Output of a DFT surrogate for possibly hypothetical materials (not calculations)

1. rhombohedral Bi2Te2S(0001) on top of trigonal CaMg2Bi2(10-11): ML-r2SCAN+rVV10 interface dipole 0.31 eV
2. trigonal TiS2(0001) on top of TiO2(100) (P4_2/mnm): ML-r2SCAN+rVV10 interface dipole -0.13 eV
3. cubic Ni(100) on top of orthorhombic Bi2Al4O9(100), fit 2: ML-r2SCAN+rVV10 interface dipole 1.68 eV
4. cubic AuZn(100) on top of tetragonal SnO2(110): ML-r2SCAN+rVV10 interface dipole -1.79 eV
5. rhombohedral KNdS2(10-14) on top of trigonal GaAsO4(0001): ML-r2SCAN+rVV10 interface dipole -1.68 eV
6. tetragonal AlInP2(100) [zincblende (110)] on top of trigonal Li2CeP2(0001): ML-r2SCAN+rVV10 interface dipole 1.98 eV
7. tetragonal SnO2(110) on top of cubic ZrO2(111), fit 2: ML-r2SCAN+rVV10 interface dipole 0.82 eV
8. P-4m2 InGaP2(100) [zincblende (110)] on R-3 CaPdF6(11-20): ML-r2SCAN+rVV10 interface dipole -1.60 eV